Learned estimates of DFT results for possibly hypothetical materials:

Calculations on monoclinic SnCa3AsF13 [P2_1/c, #14] with ML-r²SCAN yield an estimated E_gap of 4.9 eV.
Calculations on orthorhombic Sn2CuEu [Cmcm, #63] with ML-r²SCAN yield an estimated E_gap of 0.0 eV.